Within ML-DFT-r2SCAN, Cu2CdHfI4 (I-4) is found to have a shear modulus of 6.2 GPa.
Within ML-DFT-r2SCAN, Y3Ni (Pnma) is found to have a shear modulus of 20.1 GPa.
Cs2GeTe3 (C2/m) was studied in ML-r2SCAN+rVV10, where its shear modulus equals 4.53 GPa.
Within ML-DFT-r2SCAN, Rb2BeSiS4 (P2/c) is found to have a shear modulus of 11.3 GPa.
Pd6AuBi2 (Pnnm) was studied in ML-DFT-r2SCAN, where its shear modulus equals 25.9 GPa.
Within ML-DFT-r2SCAN, FeNi2Sn3 (Pban) is found to have a shear modulus of 56 GPa.
Bi2Cu2GeO4S2 (I4/mmm) was studied in ML-DFT-r2SCAN, where its shear modulus equals 48.7 GPa.
Within ML-r2SCAN+U, Sr5Sn17O39 (P21/c) is found to have a shear modulus of 53 GPa.
Within ML-DFT-r2SCAN, Co2Zn2B (P4/mbm) is found to have a shear modulus of 79 GPa.
Within ML-DFT-r2SCAN, Yb15Te21Rh5Se7 (C2/m) is found to have a shear modulus of 24.0 GPa.
CsCdHfPSe2 (Cmcm) was studied in ML-r2SCAN+rVV10, where its shear modulus equals 24.5 GPa.
Within ML-r2SCAN+rVV10, LaAlO2Se (P6_3mc) is found to have a shear modulus of 53 GPa.